# Predictions of a model fitted to DFT for materials that may not exist (not calculations)

Within ML-r2SCAN+rVV10, ScPSe2S2 in P-1, No. 2 is found to have a band-gap shift per unit pressure of -84 meV/GPa.
Within ML-r2SCAN+rVV10, CsHgCl3 in P3121, No. 152 is found to have a band-gap shift per unit pressure of -178 meV/GPa.
AlPSe4 in C2/c was studied in ML-r2SCAN+rVV10, where its band-gap shift per unit pressure equals -173 meV/GPa.
Within ML-DFT (r2SCAN), Ba9Ca6B10Sb8N12 in Pm-3m, No. 221 is found to have a band-gap shift per unit pressure of -21 meV/GPa.
Within ML-r2SCAN+rVV10, CaSbBO4 in P21, No. 4 is found to have a band-gap shift per unit pressure of -53 meV/GPa.
K2ScCuP2 in P-4m2 was studied in ML-r2SCAN+rVV10, where its band-gap shift per unit pressure equals 12 meV/GPa.
Within ML-DFT (r2SCAN), Ag6ZnZrF12 in I41/amd is found to have a band-gap shift per unit pressure of -27 meV/GPa.
strontium zinc oxide (SrZnO2) in Pmmn, No. 59 was studied in ML-r2SCAN+rVV10, where its band-gap shift per unit pressure equals 25 meV/GPa.
Within ML-r2SCAN+U, V3NF7 in Cm, No. 8 is found to have a band-gap shift per unit pressure of -9 meV/GPa.
KSrH3 in Pm-3m was studied in ML-DFT (r2SCAN), where its band-gap shift per unit pressure equals -28 meV/GPa.
ordered Sr0.4Ca0.6Mg5As4 in P1, No. 1 was studied in ML-DFT (r2SCAN), where its band-gap shift per unit pressure equals -1 meV/GPa.
Within ML-DFT (r2SCAN), GdGaO3 in Pm-3m is found to have a band-gap shift per unit pressure of 29 meV/GPa.
GeSb2Se6 in P1, No. 1 was studied in ML-r2SCAN+rVV10, where its band-gap shift per unit pressure equals -148 meV/GPa.
Within ML-DFT (r2SCAN), Lu3ONSe2 in P1 is found to have a band-gap shift per unit pressure of -29 meV/GPa.
SrAgScTe3 in P21/m was studied in ML-r2SCAN+rVV10, where its band-gap shift per unit pressure equals -44 meV/GPa.
Ba2VWO6 in C2/m, No. 12 was studied in ML-r2SCAN+U, where its band-gap shift per unit pressure equals -16 meV/GPa.
Sr2ScInTe5 in Cmc21 was studied in ML-r2SCAN+rVV10, where its band-gap shift per unit pressure equals -44 meV/GPa.
Within ML-r2SCAN+rVV10, Na4P2Se6 in Pc, No. 7 is found to have a band-gap shift per unit pressure of 12 meV/GPa.
CuGaTeS in Cc, No. 9 was studied in ML-r2SCAN+rVV10, where its band-gap shift per unit pressure equals 69 meV/GPa.
Mn2AuNbO6 in Cmcm, No. 63 was studied in ML-r2SCAN+U, where its band-gap shift per unit pressure equals -26 meV/GPa.
Within ML-r2SCAN+U, Ca2FeIrS6 in P21/c, No. 14 is found to have a band-gap shift per unit pressure of -14 meV/GPa.
CaBe5P4 in P-3m1, No. 164 was studied in ML-DFT (r2SCAN), where its band-gap shift per unit pressure equals -18 meV/GPa.
Within ML-r2SCAN+U, AsFeCl5 in Immm, No. 71 is found to have a band-gap shift per unit pressure of -15 meV/GPa.
C7H6ClNO4Se in P-1, No. 2 was studied in ML-r2SCAN+rVV10, where its band-gap shift per unit pressure equals -128 meV/GPa.